Within ML-r²SCAN+rVV10 with HSE06 band edges, a rhombohedral Bi (01-12)/orthorhombic YF3 (010) stack (remark: this method failed a lab check) is found to have a Schottky barrier to the conduction band of 3.54 eV. amorphous In53Sn39W8 oxide was studied in ML-r²SCAN+rVV10 (remark: a learned potential made the glass), where its ΔEf equals -1.82 eV/atom. Within ML-r²SCAN+rVV10 with HSE06 band edges, a film of monoclinic SrAl4O7 (001) on tetragonal PrOBr (001) (remark: 4f levels left out) is found to have a valence band offset of the film with respect to the substrate of 0.19 eV. Within ML-r²SCAN with HSE06's shift, amorphous Zr62Hf20La18 oxynitride with 10% N (remark: a learned potential made the glass; this method failed a lab check) is found to have a predicted Tauc gap energy ET of 4.05 eV. Sc3Mn2InO8 (Imma) was studied in ML-r2SCAN, where its bulk modulus K equals 159 GPa. a Ni3B contact on CdS (000-1) was studied in ML-r2SCAN, where its specific interface energy γi equals 1.21 J m-2. Within ML-r2SCAN, TaCd4PN6 (#31) (remark: without LO-TO splitting) is found to have a maximum zone-center phonon frequency (no LO-TO splitting) of 971 cm⁻¹. Within ML-r²SCAN+rVV10, Cs3Bi (caesium bismuthide) (#24) (remark: without LO-TO splitting) is found to have a maximum zone-center phonon frequency (no LO-TO splitting) of 105 cm⁻¹. a hexagonal Ti (10-10)/cubic NaCl (100) stack was studied in ML-r²SCAN+rVV10 with HSE06 band edges (remark: this method failed a lab check), where its Schottky barrier to the conduction band equals 1.17 eV. A (11-21) slab of Ti2Os3AlB9 (#189) was studied in ML-r2SCAN, where its r2SCAN-calculated adsorption energy E_ads for H2O equals -1.01 eV. Ca8BiSb3Se2 (#5) was studied in ML-r²SCAN+rVV10, where its bulk modulus K equals 40.7 GPa. Within ML-r2SCAN, 30Ta2O5·57.1SiO2·12.9Y2O3 glass (remark: a learned potential made the glass) is found to have a formation energy E_f of -3.09 eV/atom. Sr5Ge3 on F-terminated diamond(111) was studied in ML-r²SCAN with HSE06 band edges (remark: this method failed a lab check), where its Schottky barrier to the conduction band equals 0.60 eV. Within ML-r2SCAN, PdV deposited on a-Al2O3 (remark: a learned potential made the glass) is found to have an ideal work of separation with unrelaxed surfaces of 1.51 J m-2. BiGdCuTiO6 (#4) was studied in ML-HSE06, where its εs equals 43.1. Fe (110)/fluorite-structured SrF2 (111) was studied in ML-r²SCAN+rVV10 with HSE06 band edges, where its Schottky barrier to the conduction band equals 3.06 eV. The O self-interstitial in Bi2SiO5 (bismuth metasilicate) (#15) (at the chemical potential limit most favorable to the defect) was studied in ML-r²SCAN with HSE06 band edges (remark: further charges may be stable), where its formation energy (EF = Eg/2) equals 1.58 eV. Within ML-r²SCAN with HSE06 band edges, a ZrSi contact on β-Ga2O3 (100) (remark: this method failed a lab check) is found to have a Schottky barrier to the conduction band of 0.13 eV. Y4EuV3S12 (#36) was studied in ML-r²SCAN+U and HSE06, where its high-frequency dielectric constant equals 7.81. Within ML-r2SCAN, Al as a dilute alloying solute in face-centered cubic osmium is found to have a ΔH_sol (elemental solute reference) of -0.46 eV. Within ML-r2SCAN, amorphous SiO2/HfO2 with a mixed-oxide dipole layer (75% V, 25% Ge) (remark: a learned potential made the glass; this method failed a lab check; the HfO2 is largely crystalline) is found to have a gate threshold voltage shift of -0.189 V. LiBe2AlTe4 (#121) was studied in ML-HSE06, where its predicted Eg equals 2.66 eV. Within ML-r2SCAN, 87.6GeO2·12.4Bi2O3 glass (remark: a learned potential made the glass) is found to have a total dielectric constant (electronic + ionic) of 9.1. Eu and I on each other's sites in EuI3O9 (P21/c) (charge: 0) was studied in ML-r2SCAN, where its energy cost of swapping two nearby atoms equals 2.27 eV. Rb5CrCl8 (#65) was studied in ML-r²SCAN+U and HSE06, where its high-frequency dielectric constant equals 2.45. amorphous Ti0.7Ge0.3O2 on InP was studied in ML-r²SCAN with hybrid band edges (remark: a learned potential made the glass; this method failed a lab check), where its conduction band offset (insulator minus the semiconductor) equals 1.65 eV. Ca3Ni7In2 (#166) was studied in ML-r2SCAN, where its bulk modulus K equals 97 GPa. Within ML-r2SCAN, a neutral Si vacancy in V5Si3 (pentavanadium trisilicide) (#193) (under silicon-rich conditions) is found to have a formation energy E_f of 3.57 eV. Within ML-r2SCAN, 89Al2O3·11La2O3 glass (remark: a learned potential made the glass) is found to have a total dielectric constant (electronic + ionic) of 10.5. Within ML-HSE06, a (110) slab of CdBi2 (#33) (from the bulk band edges) is found to have an ionization energy of 4.63 eV. 60Ta2O5·27Bi2O3·13Al2O3 glass was studied in ML-r²SCAN+rVV10 (remark: a learned potential made the glass), where its E-modulus equals 79 GPa. Within ML-r2SCAN, a (001) slab of Zn5Au4Ge (#123) is found to have a work function φ of 4.69 eV.